{"compound": "SnGa₄Ni₄", "space_group": "P4/nmm", "method": "ML-r2SCAN", "resistivity at 300 K [μΩ cm]": 11.6}
{"compound": "AlAg₂Y", "space_group": "Fm3̄m", "method": "ML-r2SCAN", "resistivity at 300 K [μΩ cm]": 25.8}
{"compound": "Ni₃Cu₃Mn₃Hf₄B₃", "space_group": "Pmmm", "method": "ML-r2SCAN", "resistivity at 300 K [μΩ cm]": 61}
{"compound": "GaAuHf", "space_group": "P6̄m2", "method": "ML-r2SCAN", "resistivity at 300 K [μΩ cm]": 47}
{"compound": "Sc₃TeS₂", "space_group": "Immm", "method": "ML-PBEsol", "resistivity at 300 K [μΩ cm]": 53}
{"compound": "CuMg₂Li", "space_group": "Fm3̄m", "method": "ML-r2SCAN", "resistivity at 300 K [μΩ cm]": 5.0}
{"compound": "Bi₅W", "space_group": "P6₃22", "method": "ML-r2SCAN", "resistivity at 300 K [μΩ cm]": 82}
{"compound": "Ag2CuPuO6", "space_group": "C2/m", "method": "ML-r2SCAN", "resistivity at 300 K [μΩ cm]": 82}